Note: every value here is a machine-learned estimate of the named method's result; none was calculated or measured. Some random noise has been added.

Going by estimated r2SCAN, the work of separation after relaxation for Cu(001) on Ta-ended TaB2(0001) with fluorine at a coverage of 0.60 ML trapped beneath the film (remark: not checked against measurements) should be about 1.3 J/m^2.
As for a layer of Tl(0001) on a substrate of Pd2Si(0001) with 13.1 atoms of carbon per square nanometre sandwiched between them (remark: not checked against measurements), the relaxed separation energy per unit area with estimated r2SCAN comes out at 0.8 J/m^2.
Within estimated r²SCAN+rVV10, the relaxed adhesion energy (work per area to split the interface, minimized over which surface keeps the impurity) for B-ended AlB2(0001) coated with Cd(0001), with 12.9 atoms of silicon per square nanometre at the boundary (remark: this method has passed no lab check, and failed one on pairs that react) comes to 0.8 J/m^2.
Using estimated r2SCAN, we find that the work of separation after relaxation for Na(110) on corundum-structured Al2O3(0001) with manganese at a dose of 6.1e14 cm^-2 between them (remark: not checked against measurements) is 1.0 J/m^2.
At the estimated r²SCAN+rVV10 level, the relaxed interfacial work of separation for a layer of W(110) on a substrate of N-ended tungsten carbide-structured TaN(10-12) with 7.0 atoms of hydrogen per square nanometre sandwiched between them (remark: this method has passed no lab check, and failed one on pairs that react) is 2.93 J/m^2.
With exchange and correlation described by estimated r2SCAN, the relaxed work of adhesion for Ni(001) on Ta-ended ε-TaN-structured TaN(0001) with chromium at an areal density of 12.9 nm^-2 between them (remark: not checked against measurements) is 4.9 J/m^2.
Our estimated r2SCAN estimate of the relaxed separation work for KCl(001) coated with Au(111), with 9.4e14 fluorine atoms per square centimetre at the boundary (remark: not checked against measurements) is about 0.3 J/m^2.
